Estimates, from a fitted model

For each compound: ML-estimated band gap [electron volts]; ML-estimated high-frequency relative permittivity
magnesium bromate is 5.49 3.02
Cd₀.₇₅In₂.₁Ag₀.₂Te₃.₇Se₀.₃ is 0.95 8.2
CoBr1.88I0.12 is 3.61 4.03
W₃HfO₈ is 1.10 6.3
Na2SbLiS4 is 2.69 4.31
La₂GeSe₄.₇₅Te₀.₂₅ is 1.46 7.9
Gd₁.₉₉La₀.₀₁O₂S is 4.64 4.92
KGeSb is 0.67 10.7
P2Se2O11 is 4.65 2.93
AlMg₂BaN₃ is 2.96 4.99
LiGa6Si is 0.94 16.9
W₃Rb₃BrO₁₀ is 3.43 3.43
As₃K₅Si is 1.33 5.7
SnK₂Se₂ is 1.93 4.79
As₀.₉₅S₀.₀₅ is 0.91 14.4
Ni₀.₈Cu₀.₂O is 2.51 5.5
Ag₂KSbSe₄ is 1.63 7.3
NbCaPO₂ is 1.14 8.5
K2La1.8Nd0.2Sb2S9 is 2.11 5.9
EuYb1.98Bi0.02O4 is 3.72 4.17
CdK₂Ge₂Br₁₂ is 3.09 3.52
Mg₃PtO₈B₁.₈Lu₀.₂ is 2.83 3.64
Tb₂EuO₄ is 2.34 4.31
Rb₂PtI₂Br₄ is 1.53 5.1